A fitted model's guesses for possibly hypothetical materials (not simulated directly)

compound & symmetry & case & functional & remark & result \\
\hline
a-Y0.9Be0.1O1.45 on a 4H-SiC substrate & - & - & ML-r2SCAN with hybrid band edges & a learned potential made the glass; this method failed a lab check & conduction band offset (Y0.9Be0.1O1.45 relative to 4H-SiC) 0.1 eV \\
Ga2 Ni4 V1 W2 & Immm, no. 71 & neutral Ni vacancy (Vac_Ni), Ni-rich & ML-r2SCAN meta-GGA & - & defect formation energy 1.5 eV \\
Mg1 N2 Ti1 & R-3m, no. 166 & Mg self-interstitial (Mg_i) & ML-HSE06 hybrid DFT & further charges may be stable & (0/+1) thermodynamic transition level above the valence band edge 1.3 eV \\
Ni1 Sc4 Zn4 & I4/mmm, no. 139 & - & ML-r2SCAN meta-GGA & - & bulk modulus B_0 88 GPa \\